Approximate values from a learned model for real and hypothetical materials

Task: estimate the ML-r²SCAN+U result for Cu3Sn2O8 in P-1.
Answer: estimated minimum direct band gap 0.58 eV

Task: estimate the ML-GW (G0W0 from HSE06) result for Na2CdSnSe2S2 in C2.
Answer: estimated minimum direct band gap 3.10 eV

Q: What does ML-hybrid DFT (HSE06) give for Cu8MnAl15O32 in C2/m?
A: The estimated minimum direct band gap is 1.81 eV.

Q: What does ML-r²SCAN+U give for NiZrO3 in C2/m?
A: The estimated minimum direct band gap is 3.35 eV.

Task: estimate the ML-r²SCAN+rVV10 result for RaCaO2 in R-3m.
Answer: estimated minimum direct band gap 2.81 eV

Task: estimate the ML-r²SCAN+rVV10 result for LaAuO2 in Immm.
Answer: estimated minimum direct band gap 1.36 eV

Task: estimate the ML-hybrid DFT (HSE06) result for Na2ScSeF5 in Pmmn.
Answer: estimated minimum direct band gap 3.33 eV

Task: estimate the ML-hybrid DFT (HSE06) result for CaGdCuSe2O in Cmcm.
Answer: estimated minimum direct band gap 2.35 eV

Q: What does ML-r²SCAN+rVV10 give for K3GdI6 in C2?
A: The estimated minimum direct band gap is 2.83 eV.

Task: estimate the ML-HSE06+D3 result for CaSiP2 in I-42d.
Answer: estimated minimum direct band gap 2.08 eV

Q: What does ML-DFT (r2SCAN) give for Pd2FeF7 in P-3m1?
A: The estimated minimum direct band gap is 1.25 eV.

Task: estimate the ML-hybrid DFT (HSE06) result for rubidium metaborate (RbBO2) in P2/m.
Answer: estimated minimum direct band gap 5.63 eV

Task: estimate the ML-hybrid DFT (HSE06) result for PbPdPuO6 in R-3.
Answer: estimated minimum direct band gap 1.92 eV

Q: What does ML-hybrid DFT (HSE06) give for RuSeS in Pmn21?
A: The estimated minimum direct band gap is 1.83 eV.

Q: What does ML-HSE06+D3 give for ordered CdSn0.5Si0.5P2 in I-4?
A: The estimated minimum direct band gap is 1.97 eV.

Q: What does ML-DFT (r2SCAN) give for BaBeO2 in P63mc?
A: The estimated minimum direct band gap is 3.99 eV.